Estimates, from a fitted model

For each compound: ML-estimated high-frequency permittivity; ML-estimated volume per atom [Å³]; ML-estimated bandgap [eV]; ML-estimated bulk modulus [GPa]
TbYO₃ = 3.87 14.36 5.41 152
Cd0.7Zn0.3As2 [I4122] = 11.5 24.0 1.03 47.0
Sr₂ZnP₂ = 7.8 25.5 1.68 52
Pb₂.₄Zn₀.₆MgNb₂O₉ = 5.2 13.33 3.44 101
PO2 = 2.61 13.53 6.58 25.5
VTaS4 = 16.5 18.78 0.69 49.6
F₃I [Cmc2₁] = 2.92 17.35 3.28 13.6
Li₉Al₃V₈O₂₉ = 3.54 11.64 3.01 63
AlBN₂ = 4.29 8.38 6.08 255
Rb₃NiCl₅ = 2.55 30.0 2.54 15.1
BaSe₄O₁₃ = 3.05 15.10 4.16 29.1
Ba₅Mo₂O₉ = 4.72 16.38 0.70 95
TiNa₂SrS₄ = 4.67 23.3 2.67 32.8